Estimated by a model fitted to DFT

1. m-HfO₂, Fᵢ-Ag_{Hf} pair: ML-HSE (remark: shallow levels aren't counted) (2-/1-) level relative to the valence band maximum 1.37 eV